Machine-learning estimates for known or invented materials (not first-principles results)

[ML-RPBE] TaCu2 (I4/mmm), (110) surface: DFT (RPBE) adsorption energy for H* = -0.54 eV
[ML-r2SCAN with HSE06's shift] amorphous As66Sb25S9 (remark: a learned potential made the glass; this method failed a lab check): predicted optical band gap (Tauc) = 0.54 eV
[ML-r2SCAN+rVV10] orthorhombic ZrVP4S16 (Immm): bulk modulus = 16.6 GPa
[ML-DFT (r2SCAN)] V3Sc8C7 (C2/m), (100) surface: work function φ = 3.69 eV